{"compound": "amorphous Si38Ti34Zr28 oxide", "method": "ML-r2SCAN", "remark": "a learned potential made the glass", "static dielectric constant": 13}
{"compound": "amorphous W–La–O (20.7 at.% W, 6.9 at.% La and 72.4 at.% O)", "method": "ML-r2SCAN", "remark": "a learned potential made the glass", "static dielectric constant": 12}
{"compound": "amorphous Al–B–Si–O (17.5 at.% Al, 10.6 at.% B, 9.9 at.% Si and 62 at.% O)", "method": "ML-r2SCAN", "remark": "a learned potential made the glass", "static dielectric constant": 5.4}
{"compound": "amorphous In–Zn–Si–O (23 at.% In, 13.8 at.% Zn, 5 at.% Si and 58.2 at.% O)", "method": "ML-r2SCAN", "remark": "a learned potential made the glass", "static dielectric constant": 14}
{"compound": "amorphous Si94Zr6 oxynitride with 38% N", "method": "ML-r2SCAN", "remark": "a learned potential made the glass", "static dielectric constant": 6.2}
{"compound": "amorphous Al–K–O (36.2 at.% Al, 6.4 at.% K and 57.4 at.% O)", "method": "ML-r2SCAN", "remark": "a learned potential made the glass", "static dielectric constant": 8}
{"compound": "amorphous S41As7Te52", "method": "ML-r2SCAN", "remark": "a learned potential made the glass", "static dielectric constant": 24}
{"compound": "amorphous Sr–Si–Zr–O–N (20.1 at.% Sr, 14.2 at.% Si, 7.5 at.% Zr, 47.1 at.% O and 11 at.% N)", "method": "ML-r2SCAN", "remark": "a learned potential made the glass", "static dielectric constant": 13}